Output of a DFT surrogate

ML-DFT-r2SCAN run on Pd3NiMg4 (Cmm2) finished: ω_p = 5.81 eV
ML-DFT-r2SCAN run on Sr2Pt4Zn3Ga (P-4m2) finished: ω_p = 4.32 eV
ML-DFT-r2SCAN run on RhZr6Se2 (P2/c) finished: ω_p = 2.66 eV
ML-DFT-r2SCAN run on GaIr2BaGe (I4mm) finished: ω_p = 3.69 eV
ML-DFT-r2SCAN run on RuYP (P21) finished: ω_p = 1.40 eV
ML-DFT-r2SCAN run on Ni6Co2Cr (Fmmm) finished: ω_p = 4.59 eV
ML-DFT-r2SCAN run on Ti2Ni2Zr (P4/nmm) finished: ω_p = 3.16 eV
ML-DFT-r2SCAN run on Ca6AgAl2 (Immm) finished: ω_p = 2.21 eV
ML-DFT-r2SCAN run on Sn3La4Sr2O2 (I4/mmm) finished: ω_p = 1.25 eV
ML-DFT-r2SCAN run on CuTi35N36 (P4/mmm) finished: ω_p = 4.39 eV
ML-DFT-r2SCAN run on Nd2Tm6Te3Os4Se (C2/m) finished: ω_p = 1.76 eV
ML-DFT-r2SCAN run on CeIrZnMg (P4mm) finished: ω_p = 2.62 eV